Neural-network predictions for materials that may not exist.

compound & symmetry & functional & bulk modulus [GPa] \\
\hline
Mo3Ga2N & P42/mnm & ML-DFT-r2SCAN & 225 \\
triclinic yttrium tungstate & P1̄ & ML-DFT-r2SCAN & 71 \\
Ag2C6H3O4SBr·H2O & P21/c & ML-r2SCAN+rVV10 & 25.0 \\
hexagonal Cu₄Ge₂Mo₃ & P6̄2m & ML-DFT-r2SCAN & 195 \\
orthorhombic BrPr₂Zn₂ & P222₁ & ML-r2SCAN+rVV10 & 56 \\
tetragonal BaCoO & P4/nmm & ML-r2SCAN+rVV10 & 54 \\
tetragonal Li₂Mg₃₀Ni₈O₃₉ & P4/mmm & ML-DFT-r2SCAN & 172 \\
monoclinic Cr₂O₁₂Pb₃Sn & Cc & ML-DFT-r2SCAN & 141 \\
monoclinic Al₃Hf₄MoTa₃W & C2/m & ML-DFT-r2SCAN & 158 \\
AgIn2S3Cl & R-3m & ML-r2SCAN+rVV10 & 65 \\
triclinic HoSe₂ & P1̄ & ML-DFT-r2SCAN & 45.1 \\
BiAs3Pd & R-3m & ML-r2SCAN+rVV10 & 64 \\
cubic Co₃Pa₃Sb₄ & I4̄3d & ML-DFT-r2SCAN & 126 \\
monoclinic C₆H₆ClKO₄Se & P2₁/c & ML-r2SCAN+rVV10 & 15.9 \\
tetragonal In₂Ir₃Li₃ & P4̄m2 & ML-r2SCAN+rVV10 & 136 \\
tetragonal CrTe₂Zn & I4̄2d & ML-DFT-r2SCAN & 47.5 \\
hexagonal Ni₃Rb₂S₄ & P6₃/mmc & ML-r2SCAN+rVV10 & 35.2 \\
orthorhombic F₄PrRb & Pnma & ML-r2SCAN+rVV10 & 67 \\
C8H12MnN6O4S2 & P21/c & ML-r2SCAN+rVV10 & 18.2 \\
cubic ordered TaMo₀.₅W₀.₅ & Fm3̄m & ML-DFT-r2SCAN & 251 \\
cubic Hf₂Ir & Fd3̄m & ML-DFT-r2SCAN & 166 \\
tetragonal Co₂Cs₂K₄O₅ & P4₂/mnm & ML-r2SCAN+rVV10 & 39.4 \\
Mg2MnCo9 & P4/mmm & ML-DFT-r2SCAN & 139 \\
orthorhombic O₁₀Sc₃Ti₂Y & Cmcm & ML-DFT-r2SCAN & 174 \\